A fitted model's guesses for materials that may not exist

With ML-r²SCAN+rVV10, we obtain for HfSe2 monolayer supported on ZrSiS an unrelaxed work of adhesion of 0.27 J/m^2. With ML-r2SCAN meta-GGA, we obtain for the (001) surface of Sr2Fe2As2N (space group C2/m) an ionization energy of 2.71 eV. Calculations on SrGeO2 (space group Pmmn, No. 59) with ML-rev-vdW-DF2 yield an E_f of -2.15 eV per atom. With ML-HSE06 hybrid DFT, we obtain for Ba8Ta2Si3N12 (space group P1) a high-frequency dielectric constant of 5.64.